YAuSnS3 [Pnma] | ML-r2SCAN and r2SCAN+rVV10 | ε(0) 24.1
monoclinic Cl1 O6 Ti1 W1 Y1 [No. 12] | ML-HSE06 | ε(0) 15.1
triclinic Mn2 O5 W1 [No. 2] | ML-r2SCAN+U, with HSE06's ε∞ | ε(0) 16.1
orthorhombic F5 P1 Sr4 [No. 71] | ML-r2SCAN | ε(0) 10.7
beta-BBO | ML-r2SCAN | ε(0) 7.4
orthorhombic Ag1 Np1 Rb3 S4 [No. 63] | ML-r2SCAN+rVV10 and HSE06 | ε(0) 9.0
tetragonal K3 O12 P2 Pa1 V2 [No. 119] | ML-r2SCAN+U, with HSE06's ε∞ | ε(0) 11.0
orthorhombic Fe1 O4 V1 Zn1 [No. 74] | ML-PBEsol+U | ε(0) 16.4
double perovskite NaSm2IrO6 | ML-r2SCAN | ε(0) 17.9
orthorhombic Ca2 O7 U2 [No. 74] | ML-r2SCAN+U and HSE06 | ε(0) 22.5
MgCd2Se2Te [Cmc21] | ML-r2SCAN and r2SCAN+rVV10 | ε(0) 8.8
CaCuMg14O16 [Pmmm] | ML-r2SCAN | ε(0) 12.0